{"formula": "amorphous Bi70Sc26Zr4 oxide", "xc": "ML-r2SCAN with HSE06's shift", "remark": "a learned potential made the glass; this method failed a lab check", "predicted optical band gap (Tauc) [eV]": 3.18}